These calculated values have been blurred a little, so none is exact.

Method: approximate r²SCAN+rVV10 with HSE06 band edges; property: hole barrier from the lower sheet into the upper; structure: the 2D heterostructure PtTeSe/InSe (remark: this method failed a lab check: barrier for holes); value: about -0.67 eV.
For reference, the approximate r²SCAN+rVV10 with HSE06 band edges hole barrier from the lower sheet into the upper for the 2D heterostructure LaOBr/PtSe2 (remark: this method failed a lab check: barrier for holes) is about 2.83 eV.
Checked the approximate r²SCAN+rVV10 with HSE06 band edges hole barrier from the lower sheet into the upper for the 2D heterostructure LaOBr/PtSe2 (remark: this method failed a lab check: barrier for holes) and got about 2.19 eV.
If you need the hole barrier from the lower sheet into the upper for HfSSe on Mo0.5W0.5Se2 (remark: this method failed a lab check: barrier for holes), approximate r²SCAN+rVV10 with HSE06 band edges gives about 0.9 eV.
Approximate r²SCAN+rVV10 with HSE06 band edges puts the hole barrier from the lower sheet into the upper for the 2D heterostructure LaOCl/MoSi2N4 (remark: this method failed a lab check: barrier for holes) at about 1.85 eV.
The table lists the approximate r²SCAN+rVV10 with HSE06 band edges hole barrier from the lower sheet into the upper for the 2D heterostructure ZrSSe/PdSe2 (remark: this method failed a lab check: barrier for holes) as about 0.72 eV.
In this work, the hole barrier from the lower sheet into the upper for the 2D heterostructure SnS2/SbI3 (remark: this method failed a lab check: barrier for holes) at the approximate r²SCAN+rVV10 with HSE06 band edges level is about 0.22 eV.
Entry for PtSTe on HfSeS (remark: this method failed a lab check: barrier for holes): approximate r²SCAN+rVV10 with HSE06 band edges hole barrier from the lower sheet into the upper = -1.22 eV.
Modelling AlOCl on Ca(OH)2 (remark: this method failed a lab check: barrier for holes) with approximate r²SCAN+rVV10 with HSE06 band edges, one finds that the hole barrier from the lower sheet into the upper is about 2.6 eV.
At the approximate r²SCAN+rVV10 with HSE06 band edges level, the hole barrier from the lower sheet into the upper for the 2D heterostructure MoSeTe/PtTeSe (remark: this method failed a lab check: barrier for holes) is -0.7 eV.
For WTeSe on MgAl2Se4 (remark: this method failed a lab check: barrier for holes), we find the approximate r²SCAN+rVV10 with HSE06 band edges hole barrier from the lower sheet into the upper to be 0.2 eV.
The hole barrier from the lower sheet into the upper obtained with approximate r²SCAN+rVV10 with HSE06 band edges for PtSe2 on MoTeS (remark: this method failed a lab check: barrier for holes) is -0.5 eV.
Evaluating the hole barrier from the lower sheet into the upper for the 2D heterostructure YOI/MoTe2 (remark: this method failed a lab check: barrier for holes) with approximate r²SCAN+rVV10 with HSE06 band edges gives about 1.72 eV.
Entry for the 2D heterostructure GaS/WSi2N4 (remark: this method failed a lab check: barrier for holes): approximate r²SCAN+rVV10 with HSE06 band edges hole barrier from the lower sheet into the upper = 0.3 eV.
In the case of the 2D heterostructure Ca(OH)2/WTeSe (remark: this method failed a lab check: barrier for holes), the hole barrier from the lower sheet into the upper from approximate r²SCAN+rVV10 with HSE06 band edges is 0.70 eV.
With the approximate r²SCAN+rVV10 with HSE06 band edges functional, the hole barrier from the lower sheet into the upper for CdPSe3 on GeSe (remark: this method failed a lab check: barrier for holes) works out to 1.47 eV.
